Properties predicted by machine learning for materials that may not exist (not calculations)

ML-r2SCAN+rVV10 run on Pm-3m ScPt3(110) on P31c Si3N4(10-10) (remark: this method failed a lab check) finished: work of separation = 3.02 J/m²
ML-r2SCAN+rVV10 run on F-43m ScAuSn(110) on F-43m GaAs(111)B, fit 2 (remark: this method failed a lab check) finished: work of separation = 1.74 J/m²
ML-r2SCAN+rVV10 run on cubic NiO(100) on cubic BaO(100) (remark: this method failed a lab check) finished: work of separation = 0.93 J/m²
ML-r2SCAN+rVV10 run on cubic ErAs(100) on cubic NdPt2(111), coincidence cell 2 (remark: this method failed a lab check) finished: work of separation = 1.99 J/m²